Approximate values from a learned model.

## Al4GeSe8 in R3m
ML-r²SCAN+rVV10 results
bulk modulus: 57 GPa

## MoCrRh2 in I4/mmm, #139
ML-r²SCAN results
bulk modulus: 230 GPa

## Li2Si2S5 in Ccc2, #37
ML-r²SCAN+rVV10 results
bulk modulus: 28.9 GPa

## Ir4Ca2SnGe in I4/mmm, #139
ML-r²SCAN results
bulk modulus: 145 GPa

## Ba2CrO3F in P4/nmm
ML-r²SCAN results
bulk modulus: 96 GPa

## Ni3AgPd4W4 in Pnnm, #58
ML-GGA-PBEsol results
bulk modulus: 242 GPa

## Li2W4O13 in P-3, #147
ML-r²SCAN results
bulk modulus: 72 GPa

## PtMn(PO4)2 in P-3, #147
ML-r²SCAN+U results
bulk modulus: 74 GPa

## In9Bi2SbS6 in P4212, #90
ML-r²SCAN+rVV10 results
bulk modulus: 49.9 GPa

## RaAgGa in P21/c, #14
ML-r²SCAN results
bulk modulus: 33.1 GPa

## Fe2TiS4 in I-42m, #121
ML-r²SCAN results
bulk modulus: 32.5 GPa

## Ti5Ru6Bi2 in I4/mmm, #139
ML-r²SCAN results
bulk modulus: 92 GPa

## Hf2VRu5B2 in P4/mbm, #127
ML-r²SCAN results
bulk modulus: 269 GPa

## ScZr6Zn in Amm2, #38
ML-r²SCAN results
bulk modulus: 87 GPa

## Zr2Ru3Si in P63/mmc, #194
ML-r²SCAN results
bulk modulus: 213 GPa

## TlCu3Ti2S5 in P-6m2
ML-GGA-PBEsol results
bulk modulus: 79 GPa